Estimates, from a fitted model

InAsS4 displays an ML-estimated C13 of 23.8 GPa.
% Os0.6Ru0.4: ML-estimated C13 = 201 GPa
Update: Zr0.98Hf0.02 ML-estimated elastic constant c13 is 63 GPa.